Properties predicted by machine learning for real and hypothetical materials (not first-principles results)

ML-r2SCAN predicts that Hf5Si4 (space group P21/c) (remark: without LO-TO splitting) has a highest optical phonon frequency at Γ of 423 cm⁻¹.

ML-r2SCAN+rVV10 with HSE06 band edges predicts that an arsenic-for-tellurium substitution in InTe (space group No. 166) (Δμ at the growth limit of lowest defect ΔH$_{f}$) (remark: further charges may be stable) has a formation energy for E$_{F}$ in the middle of the band gap of 0.3 eV.

ML-r2SCAN gives a-Ge$_{0.62}$Si$_{0.27}$Ti$_{0.11}$O$_{2}$ (remark: a learned potential made the glass) a static dielectric constant of 5.5.

ML-r2SCAN+rVV10 with HSE06 band edges gives the Co$_{2}$FeSi(111) (Fm$\bar{3}$m)/lanthanum oxytelluride (102) (I4/mmm) interface (remark: this method failed a lab check) an n-type barrier height of 1.2 eV.

ML-r2SCAN predicts that the a-SiO$_{2}$/a-HfO$_{2}$ heterostructure with a ternary oxide interlayer of 75 cation% Nb and 25 cation% Ag (remark: a learned potential made the glass; this method failed a lab check; the HfO2 is largely crystalline) has a threshold voltage shift of -0.44 V.

ML-r2SCAN gives Ru in dilute solid solution in Hf (space group No. 223) an E$_{sol}$ relative to the pure solute element of -0.2 eV.

ML-r2SCAN+rVV10 gives Cl$_{5}$LiTl$_{2}$Zn (space group No. 63) a conduction-band effective mass of 0.6 m0.

ML-r2SCAN+rVV10 with HSE06 band edges gives hydrogen at an interstitial site in SSr (space group No. 225) (Δμ at the growth limit of lowest defect ΔH$_{f}$) (remark: further charges may be stable) a formation energy for E$_{F}$ in the middle of the band gap of 1.8 eV.

ML-r2SCAN predicts that Hf$_{2}$N$_{7}$Nb$_{3}$Ti$_{3}$ (space group No. 141) has a plasma energy of 5.6 eV.

ML-r2SCAN+rVV10 predicts that the nickel(001)–nickel monosilicide (011) interface (remark: this method failed a lab check) has a work of separation (WoS) of 4.1 J/m².

ML-r2SCAN predicts that CaN$_{2}$Si(110) (space group No. 122) has an ionization energy of 4.5 eV.

ML-r2SCAN+rVV10 gives a neutral sulfur-site vacancy in Na$_{4}$SSe$_{4}$W (space group No. 19) (sulfur-rich environment) a defect formation enthalpy ΔH$_{f}$ of 3.1 eV.

ML-r2SCAN predicts that PtBi on AlAs(110) has an interface energy of 0.6 J/m².

ML-HSE06+SOC predicts that GaP$_{0.1875}$As$_{0.8125}$/Ga$_{0.4375}$Al$_{0.5625}$As, strained to GaAs (001) (remark: this method failed a lab check) has a conduction-band edge of the second layer above that of the first layer of 0.2 eV.

ML-r2SCAN gives CdCo$_{4}$Tm(111) (space group No. 216) a specific surface energy of 1.7 J/m².

ML-r2SCAN with HSE06's shift gives amorphous Zr52Te31Ta11Nb6 oxide (remark: a learned potential made the glass; this method failed a lab check) a predicted Tauc-plot optical bandgap of 4.1 eV.

ML-HSE06 gives MoNiO$_{4}$ (space group No. 141) an ion-clamped dielectric constant of 4.1.

ML-r2SCAN gives CoSbTh (space group No. 216) a m$_{h}$* of 0.7 m0.

ML-r2SCAN+rVV10 with HSE06 band edges predicts that the Ca$_{4}$Sb$_{2}$O(001) (I4/mmm)/neodymium phosphate (011) (P2$_{1}$/c) heterojunction (remark: 4f levels left out) has a valence-band edge of the film above that of the substrate of 4.8 eV.

ML-r2SCAN gives B$_{4}$Co$_{6}$Ir$_{3}$Ta$_{4}$ (space group No. 146) a modulus of rigidity of 125 GPa.

ML-HSE06+SOC gives InAs$_{0.375}$P$_{0.5625}$Sb$_{0.0625}$/GaSb$_{0.9375}$As$_{0.0625}$, strained to GaSb (110) (remark: this method failed a lab check) a conduction-band edge of the second layer above that of the first layer of 0.6 eV.

an ML model of a dielectric-dependent hybrid+SOC gives K0.5Ag0.5Ta0.5Nb0.5O3/NaTa0.75Nb0.25O3 on LSAT(001) (remark: this method failed a lab check) a conduction-band edge of the second layer above that of the first layer of 0.5 eV.

ML-HSE06 predicts that the (10-1) surface of Sr4ZnSn2Te3S4 (space group P21/m) (from the bulk band edges) has an ionization energy of 4.2 eV.

ML-r2SCAN gives Ge$_{3}$OSb$_{5}$ (space group No. 140) a modulus of rigidity of 21 GPa.